Q: What does ML-r²SCAN give for Ni2BIr6Pt3 [C2/m]?
A: The K<sub>0</sub> is 298 GPa.

Task: estimate the ML-r²SCAN result for Al<sub>3</sub>VZr<sub>2</sub> [Cmcm, #63].
Answer: K<sub>0</sub> 116 GPa

Task: estimate the ML-r²SCAN result for Al5La8 [I-43m].
Answer: K<sub>0</sub> 40.8 GPa

Q: What does ML-r²SCAN give for Cr<sub>4</sub>MgRaBa<sub>2</sub>O<sub>16</sub> [P1, #1]?
A: The K<sub>0</sub> is 45.5 GPa.

Task: estimate the ML-r2SCAN+rVV10 result for Hg<sub>2</sub>Cd<sub>2</sub>LuCsTe<sub>6</sub> [P2<sub>1</sub>2<sub>1</sub>2<sub>1</sub>, #19].
Answer: K<sub>0</sub> 26.8 GPa

Task: estimate the ML-r²SCAN result for SrMnGeSn [P-1, #2].
Answer: K<sub>0</sub> 46.1 GPa

Q: What does ML-r2SCAN+rVV10 give for In<sub>2</sub>GeSe<sub>5</sub> [C222<sub>1</sub>, #20]?
A: The K<sub>0</sub> is 23.5 GPa.

Q: What does ML-r²SCAN give for Co<sub>3</sub>MnHf<sub>4</sub> [Pmmm, #47]?
A: The K<sub>0</sub> is 158 GPa.

Task: estimate the ML-r2SCAN+rVV10 result for SnRh<sub>4</sub>Pd<sub>4</sub> [I4/mmm, #139].
Answer: K<sub>0</sub> 217 GPa

Task: estimate the ML-r²SCAN result for Y<sub>2</sub>Ti<sub>14</sub>AgAs<sub>7</sub>Pd<sub>5</sub> [P-62m, #189].
Answer: K<sub>0</sub> 133 GPa

Q: What does ML-r²SCAN give for Ag<sub>2</sub>Fe<sub>2</sub>Hf<sub>3</sub>La [Fm-3m, #225]?
A: The K<sub>0</sub> is 99 GPa.

Task: estimate the ML-r²SCAN result for Y9Al4Ga2Cu12 [I4mm].
Answer: K<sub>0</sub> 85 GPa